amorphous Sb–Se–S (19 at.% Sb, 60 at.% Se and 21 at.% S) by ML-r2SCAN+rVV10 (remark: a learned potential made the glass) -> formation energy -0.01 eV/atom